{"compound": "palladium hydride/AlGaN₂(101̄0) Schottky contact", "method": "ML-r2SCAN with HSE06 band edges", "remark": "this method failed a lab check", "electron barrier [eV]": 1.99}
{"compound": "hafnium monosilicide on a-SiO₂", "method": "ML-r²SCAN", "remark": "a learned potential made the glass; this method failed a lab check", "effective work function [eV]": 3.87}
{"compound": "LaRhWO₆", "space_group": "C2/m, no. 12", "system": "(201̄) facet", "method": "ML-r2SCAN+U+rVV10", "ionization potential [eV]": 5.42}
{"compound": "GdNi₃O₆", "space_group": "P2₁/c, no. 14", "method": "ML-r2SCAN+U", "bulk modulus [GPa]": 175}
{"compound": "a-Ti₀.₇₅Al₀.₂₅O₁.₄₅₈N₀.₂₇₈", "method": "ML-r2SCAN with HSE06's shift", "remark": "a learned potential made the glass; this method failed a lab check", "predicted Tauc gap [eV]": 3.53}
{"compound": "C₃H₅Cl₃MnN₂", "space_group": "P4/mmm, no. 123", "method": "ML-r2SCAN+rVV10", "mean electron mass [electron masses]": 10.4}
{"compound": "Ta₉Sn₂C₆", "space_group": "P3̄1m, no. 162", "method": "ML-r2SCAN, quasi-harmonic to first order", "mean linear thermal expansion at 300 K by r2SCAN [10⁻⁶/K]": 6.1}
{"compound": "MgSc₂S₄", "space_group": "Fd3̄m, no. 227", "system": "Li_Mg defect, defect formation energy minimized over growth conditions", "method": "ML-r2SCAN with HSE06 band edges", "remark": "further charges may be stable", "formation energy with Fermi level in mid gap [eV]": 0.28}